Machine-learning estimates, not calculations

Calculations on the (Na_i + Mo_Ga) complex in α-gallium mononitride with surrogate HSE06 (remark: shallow levels aren't counted) yield a (+/2+) double donor level above the valence band of 1.98 eV.
Calculations on the (Li_Sn + K_Sn) complex in α-tin(II) oxide with ML-estimated HSE06 (remark: shallow levels aren't counted) yield a (2-/-) double acceptor level above the valence band of 0.35 eV.
With surrogate HSE06, we obtain for the (Mo_Hf + La_Hf) complex in o-hafnium(IV) oxide (No. 29) (remark: shallow levels aren't counted) a (+/2+) double donor level above the valence band of 0.43 eV.
With ML-HSE06, we obtain for the (K_i + Zn_Zr) complex in baddeleyite (zirconium(IV) oxide) (remark: shallow levels aren't counted) a (-/+) transition level above the valence band of 1 eV.
Calculations on the (Sr_Si + Hf_Si) complex in β-trisilicon tetranitride with surrogate HSE06 (remark: shallow levels aren't counted) yield a (2-/-) double acceptor level above the valence band of 2.21 eV.
Calculations on As on Ti's site next to interstitial Co in anatase TiO2 (I41/amd) with ML-estimated HSE06 (remark: shallow levels aren't counted) yield a (2+/3+) triple donor level above the valence band of 2.65 eV.
Calculations on the (Cr_i + Sr_Ga) complex in 3C-gallium monophosphide with ML-estimated HSE06 (remark: shallow levels aren't counted) yield a (0/+) donor level above the valence band of 0.6 eV.
Calculations on a B atom occupying a Zn lattice site neighboring F at an interstitial site in InGaZnO4 (No. 10) (an ordered alloy) with surrogate HSE06 (remark: shallow levels aren't counted) yield a (+/2+) double donor level above the valence band of 0.11 eV.
Calculations on As on Al's site next to interstitial C in wurtzite AlN (P63mc) with ML-estimated HSE06 (remark: shallow levels aren't counted) yield a (3+/4+) transition level above the valence band of 0.64 eV.
With ML-estimated HSE06, we obtain for the (O_i + Cr_i) complex in 4H-carborundum (No. 186) (remark: shallow levels aren't counted) a (0/+) donor level above the valence band of 2 eV.
With ML-predicted HSE06, we obtain for Mg on Hf's site next to Si on Zr's site in HfZrO4 (Pc) (an ordered alloy) (remark: shallow levels aren't counted) a (0/+) donor level above the valence band of 0.89 eV.
With surrogate HSE06, we obtain for a complex of vanadium at an interstitial site and a Cl-on-O substitution in α-aluminum(III) oxide (No. 167) (remark: shallow levels aren't counted) a (+/2+) double donor level above the valence band of 5.66 eV.
With ML-HSE06, we obtain for C on Hf's site next to Mg on Si's site in HfSiO4 (I41/amd) (remark: shallow levels aren't counted) a (2-/-) double acceptor level above the valence band of 1.95 eV.
With ML-estimated HSE06, we obtain for the (Li_Si + C_Si) complex in quartz (silicon(IV) oxide) (No. 154) (remark: shallow levels aren't counted) a (2-/-) double acceptor level above the valence band of 3.74 eV.